Estimated by a model fitted to DFT

At the ML-predicted r²SCAN+rVV10 level, a film of fcc Co (110) on cubic Laves phase ScNi2 (100) shows a work of separation of 4.17 J/m².

At the ML-predicted r²SCAN+rVV10 level, Pm-3m SrTiO3(100) on R-3m Ca2PI(10-14) shows a work of separation of 0.96 J/m².

At the ML-predicted r²SCAN+rVV10 level, Pd (111) in contact with fluorite-type CoSi2 (111) (remark: this method has passed no lab check, and failed one on pairs that react) shows a work of separation of 4.28 J/m².

According to ML-predicted r²SCAN+rVV10, a film of hexagonal NiSb (0001) on tetragonal AgGaSe2 (110) (remark: this method failed a lab check: work of separation) has a work of separation of 1.75 J/m².

According to ML-predicted r²SCAN+rVV10, a film of tetragonal Bi2O2Te (103) on cubic ZnSe (110) has a work of separation of 0.51 J/m².

At the ML-predicted r²SCAN+rVV10 level, Pt(001) on O-ended PtCoO2(01−11) (delafossite structure) (remark: this method has passed no lab check, and failed one on pairs that react) shows a work of separation of 2.29 J/m².

At the ML-predicted r²SCAN+rVV10 level, K (110) in contact with zircon-type ZrSiO4 (101) (remark: this method failed a lab check: a work of adhesion's change between two substrates) shows a work of separation of 0.89 J/m².

According to ML-predicted r²SCAN+rVV10, a film of β-Ta2N (0001) on orthorhombic SnS (100) (remark: this method failed a lab check: work of separation) has a work of separation of 2.39 J/m².

At the ML-predicted r²SCAN+rVV10 level, a film of rhombohedral HgIn (01-12) on η′-Cu6Sn5 (100) shows a work of separation of 1.36 J/m².

According to ML-predicted r²SCAN+rVV10, a film of hexagonal LiPd (0001) on orthorhombic NiSi (001) has a work of separation of 3.27 J/m².

At the ML-predicted r²SCAN+rVV10 level, CuPd (110) in contact with FeB-type TiSi (001) (remark: this method has passed no lab check, and failed one on pairs that react) shows a work of separation of 3.66 J/m².

According to ML-predicted r²SCAN+rVV10, F-43m CuCl(110) on P-3m1 Sm2O2Se(01-11) has a work of separation of 0.55 J/m².

At the ML-predicted r²SCAN+rVV10 level, a film of rhombohedral Ti5Al2C3 (0001) on rhombohedral InSe (0001) (remark: this method failed a lab check: work of separation) shows a work of separation of 2.38 J/m².

According to ML-predicted r²SCAN+rVV10, a film of orthorhombic ScSi (010) on orthorhombic perovskite SrRuO3 (100) has a work of separation of 2.78 J/m².

At the ML-predicted r²SCAN+rVV10 level, a film of orthorhombic ZrGe2 (001) on orthorhombic La3TaO7 (100) (remark: this method failed a lab check: work of separation) shows a work of separation of 1.63 J/m².

At the ML-predicted r²SCAN+rVV10 level, a film of cubic Nb3Sn (111) on cubic BaF2 (111) (remark: this method failed a lab check: work of separation) shows a work of separation of 1.31 J/m².